All results below come from a machine-learned surrogate that estimates what the named method would give; none is a calculation or measurement. Some random noise has been added.

The ML-estimated DFT (r2SCAN) data give the relaxed work of separation for the Au(001)/Hf-terminated SrHfO₃(101) boundary decorated with a sheet density of 6.0e14 F atoms per cm² (remark: not checked against measurements) as about 1.26 J/m^2.
ML-estimated r²SCAN+rVV10 predicts the work of separation (relaxed, with the impurity staying on whichever surface gives the lower energy) for the Au(111)/Mo-terminated Mo₃Si(001) stack with F at an areal density of 7.7 nm^-2 between the layers (remark: this method has passed no lab check, and failed one on pairs that react) to be 0.64 J/m^2.
Density functional theory with ML-estimated r²SCAN+rVV10 puts the interfacial work of separation for the Pt(001)/α-cristobalite-structured SiO₂(101) stack with a sheet density of 6.5e14 O atoms per cm² between the layers (remark: this method failed a lab check: a work of adhesion's change between two substrates) at 0.4 J/m^2.
Turning to Rh(001) bonded to bixbyite-structured In₂O₃(110) with 12.4 atoms of N per square nanometre in between (remark: this method failed a lab check: a work of adhesion's change between two substrates), the ML-estimated r²SCAN+rVV10 work of separation (relaxed, with the impurity staying on whichever surface gives the lower energy) amounts to 0.4 J/m^2.
In the ML-estimated DFT (r2SCAN) description of Sn(100) deposited over H at 0.90 monolayer coverage on B-terminated HfB₂(0001) (remark: not checked against measurements), the relaxed separation work (lower of the values for leaving the impurity on the film or on the substrate) is 0.39 J/m^2.
ML-estimated r²SCAN+rVV10 | Zr-terminated ZrB₂(0001) covered first with P at a coverage of 0.38 ML and then with Al₃Sc(111) (remark: this method has passed no lab check, and failed one on pairs that react) | work of separation (relaxed, with the impurity staying on whichever surface gives the lower energy) | 2.3 J/m^2
This section concerns Cd(0001) on polar orthorhombic hafnia-structured HfO₂(110) with Mg at a dose of 5.5e14 cm^-2 between them (remark: this method failed a lab check: a work of adhesion's change between two substrates), whose relaxed interfacial work of separation in ML-estimated r²SCAN+rVV10 is 1.61 J/m^2.
The ML-estimated DFT (r2SCAN) result for the interfacial work of separation (both surfaces relaxed, impurity retained by the one that binds it more strongly) of the Pt(111)-on-O-terminated PtCoO₂(0001) interface carrying 8.3 B atoms per square nanometre (remark: not checked against measurements) is about 2.68 J/m^2.
The entry for Pd(001) on C-terminated WC(0001) with 0.42 ML of Cl between them (remark: this method has passed no lab check, and failed one on pairs that react) records the ML-estimated r²SCAN+rVV10 relaxed separation work as 1.7 J/m^2.
For α-silicon nitride-structured Si₃N₄(0001) covered first with 0.11 ML of B and then with Ir(111) (remark: not checked against measurements), we find the ML-estimated DFT (r2SCAN) film-substrate work of separation (including relaxation, with the impurity remaining on the surface where it is more stable) to be 2.1 J/m^2.
